Estimates, from a fitted model

For each compound: ML-estimated C12 [GPa]; ML-estimated modulus of rigidity [GPa]; ML-estimated volume per atom [Å³ per atom]; ML-estimated Debye characteristic temperature [kelvins]; ML-estimated Young's modulus [GPa]
Ca2OsO4 [I4/mmm]: 121, 49.1, 12.80, 386, 134
MnIn6O10: 129, 59, 12.87, 409, 157
Nb0.25Mo0.75: 150, 108, 16.02, 427, 290
Ga2N: 67, 61, 14.16, 402, 152
HoTa6Sn6 [P6/mmm]: 86, 78, 20.8, 310, 197
Sc0.98Hf0.02: 42.5, 30.1, 25.0, 338, 76
Hf0.42Zr0.58GeSi2: 75, 88, 16.76, 469, 212
Cs2TbAgBr6: 14.8, 9.2, 35.3, 136, 23.7